rhombohedral KLi₆SbO₆ in R3̄m was studied in ML-r2SCAN meta-GGA (remark: without LO-TO splitting), where its highest Γ-point phonon frequency equals 685 1/cm.
Within ML-r2SCAN+U, tetragonal CaMn₄O₅ in I4/m (remark: without LO-TO splitting) is found to have a highest Γ-point phonon frequency of 473 1/cm.
Within ML-r2SCAN meta-GGA, Li2CdZrO4 in Pmn21 (remark: without LO-TO splitting) is found to have a highest Γ-point phonon frequency of 695 1/cm.
Within ML-PBEsol+U, cubic Ba₄Sr₂Mn₃Po₈Te₄ in F4̄3m (remark: without LO-TO splitting) is found to have a highest Γ-point phonon frequency of 179 1/cm.
monoclinic YSb₃O₉ in P2₁/m was studied in ML-r2SCAN meta-GGA (remark: without LO-TO splitting), where its highest Γ-point phonon frequency equals 824 1/cm.
orthorhombic Ti₂SiTe₂ in Amm2 was studied in ML-r2SCAN meta-GGA (remark: without LO-TO splitting), where its highest Γ-point phonon frequency equals 397 1/cm.
Within ML-r2SCAN+rVV10, monoclinic KLaTiS₄ in P2₁/m (remark: without LO-TO splitting) is found to have a highest Γ-point phonon frequency of 468 1/cm.
Within ML-r2SCAN+U, orthorhombic Rh₃IO₆F₂ in Imma (remark: without LO-TO splitting) is found to have a highest Γ-point phonon frequency of 751 1/cm.
rhombohedral BiRhF₆ in R3̄ was studied in ML-r2SCAN meta-GGA (remark: without LO-TO splitting), where its highest Γ-point phonon frequency equals 558 1/cm.
monoclinic Si₄Ge₈Te₆Se₃S₃ in C2/c was studied in ML-r2SCAN+rVV10 (remark: without LO-TO splitting), where its highest Γ-point phonon frequency equals 488 1/cm.
Within ML-r2SCAN meta-GGA, tetragonal LaCuOSe in P4/nmm (remark: without LO-TO splitting) is found to have a highest Γ-point phonon frequency of 446 1/cm.
Mg2InIO6 in P1 was studied in ML-r2SCAN+U (remark: without LO-TO splitting), where its highest Γ-point phonon frequency equals 705 1/cm.
triclinic CsRb₃Lu₄Te₈ in P1̄ was studied in ML-r2SCAN+rVV10 (remark: without LO-TO splitting), where its highest Γ-point phonon frequency equals 154 1/cm.
Within ML-r2SCAN+rVV10, Co4Ge3Sb6Te3 in R-3 (remark: without LO-TO splitting) is found to have a highest Γ-point phonon frequency of 276 1/cm.
Within ML-r2SCAN meta-GGA, tetragonal RbNaNbOF₅ in P4/nmm (remark: without LO-TO splitting) is found to have a highest Γ-point phonon frequency of 937 1/cm.
Within ML-r2SCAN meta-GGA, rhombohedral Ba₂Sr₂Zr₂TeWO₁₂ in R3m (remark: without LO-TO splitting) is found to have a highest Γ-point phonon frequency of 826 1/cm.
rhombohedral SrAl₂Te₂SeS in R3m was studied in ML-r2SCAN meta-GGA (remark: without LO-TO splitting), where its highest Γ-point phonon frequency equals 484 1/cm.
Within ML-r2SCAN+rVV10, orthorhombic BaAg₂Te₂ in Pnma (remark: without LO-TO splitting) is found to have a highest Γ-point phonon frequency of 146 1/cm.
Ac8SnSi2O14 in P21/m was studied in ML-r2SCAN meta-GGA (remark: without LO-TO splitting), where its highest Γ-point phonon frequency equals 818 1/cm.
Within ML-r2SCAN+U, tetragonal KNiF₃ in I4/mcm (remark: without LO-TO splitting) is found to have a highest Γ-point phonon frequency of 497 1/cm.
Within ML-r2SCAN+U, monoclinic Na₂ZnNiF₆ in P2₁/c (remark: without LO-TO splitting) is found to have a highest Γ-point phonon frequency of 519 1/cm.
monoclinic Pb₂TaO₂(SeO₃)₂Cl in P2₁ was studied in ML-r2SCAN meta-GGA (remark: without LO-TO splitting), where its highest Γ-point phonon frequency equals 919 1/cm.
triclinic Li₄TiAg₄Te₃Se₃ in P1̄ was studied in ML-r2SCAN meta-GGA (remark: without LO-TO splitting), where its highest Γ-point phonon frequency equals 351 1/cm.
ZnMnB2O5 in P-1 was studied in ML-r2SCAN+U (remark: without LO-TO splitting), where its highest Γ-point phonon frequency equals 1411 1/cm.